# Learned estimates of DFT results for materials that may not exist (not calculations)

We ran ML-r2SCAN+rVV10 on tetragonal BeGa2GeN4(101) (I-4) and found that its ionization energy is 5.6 eV.
When triclinic Gd3ZnO6 (P-1) is calculated with ML-r2SCAN+U, the modulus of rigidity (G) is 47 GPa.
When monoclinic Na2NiF4(11-1) (P21/c) is calculated with ML-r2SCAN, the surface energy σ is 0.5 J/m2.
We ran ML-r2SCAN+rVV10 on cubic KMg3PI5 (I4132) and found that its conduction-band effective mass is 1.8 m0.
We ran ML-r2SCAN+rVV10 on a learned potential's paths on O migration by the vacancy mechanism in Pb2Hf3O8 (C2/m) (charge: -2, path: the easiest) and found that its migration barrier Em is 0.8 eV.
When Y2Ir2Sn (Immm) is calculated with ML-r2SCAN, the bulk modulus B0 is 127 GPa.
When orthorhombic YTi5AlFeCu (Imma) is calculated with ML-r2SCAN, the plasma frequency is 2.1 eV.
When Cs5AlAg2F10 (P-1) is calculated with ML-HSE06, the electronic dielectric constant is 2.3.
We ran ML-r2SCAN+rVV10 on amorphous Ti0.41In0.36Ge0.23O1.82 (remark: a learned potential made the glass) and found that its energy of formation ΔEf is -2.4 eV atom⁻¹.
When TaCd7Zn8Si16Sb32 (P-4) is calculated with ML-r2SCAN+rVV10, the formation energy is 0.0 eV atom⁻¹.
We ran ML-r2SCAN on trigonal ordered Ba0.5Sr0.5Al2O4 (P-31m) and found that its bulk modulus B0 is 109 GPa.
We ran ML-r2SCAN on tetragonal Mg2OSe(101) (I-42d) (from the bulk band edges) and found that its ionization energy is 6.0 eV.